A fitted model's guesses for possibly hypothetical materials (not first-principles results).

[ML-r²SCAN+rVV10 with HSE06 band edges] TiN(001)/Na2O(111) (antifluorite type): Schottky barrier to the conduction band = 1.1 eV
[an ML model of a dielectric-dependent hybrid + spin-orbit coupling] β-Al1.5In0.25Ga0.25O3/β-Al0.75In0.5Ga0.75O3 heterojunction, coherently strained to (001)-oriented β-Ga2O3 (remark: this method failed a lab check): valence-band edge of the first layer above that of the second layer = -0.4 eV
[ML-r²SCAN with hybrid band edges] amorphous Hf0.3Sn0.7O2 on GaN (remark: a learned potential made the glass; this method failed a lab check): conduction band discontinuity (barrier for electrons) = -0.5 eV
[ML-DFT-r2SCAN] Cu2HgSnS4 [Pmn21], (120) surface, from the bulk band edges: ionisation energy = 5.2 eV